CdZn on amorphous Al2O3
functional: ML-DFT-r2SCAN
remark: a learned potential made the glass; this method failed a lab check
gate electrode EWF: 3.8 eV

CZr/amorphous SiO2
functional: ML-DFT-r2SCAN
remark: a learned potential made the glass; this method failed a lab check
gate electrode EWF: 3.9 eV

V3Cr/amorphous SiO2
functional: ML-DFT-r2SCAN
remark: a learned potential made the glass; this method failed a lab check
gate electrode EWF: 3.9 eV

LaTc on amorphous ZrO2
functional: ML-DFT-r2SCAN
remark: a learned potential made the glass; this method failed a lab check
gate electrode EWF: 3.5 eV

Sr3Pd on amorphous ZrO2
functional: ML-DFT-r2SCAN
remark: a learned potential made the glass; this method failed a lab check
gate electrode EWF: 3.5 eV

crystalline V3Os/amorphous HfO2
functional: ML-DFT-r2SCAN
remark: a learned potential made the glass; this method failed a lab check
gate electrode EWF: 4.0 eV

Sn3Re/amorphous HfO2, with 2 interfacial O atoms per nm²
functional: ML-DFT-r2SCAN
remark: a learned potential made the glass; this method failed a lab check
gate electrode EWF: 4.5 eV

Co3Pt/amorphous ZrO2
functional: ML-DFT-r2SCAN
remark: a learned potential made the glass; this method failed a lab check
gate electrode EWF: 4.6 eV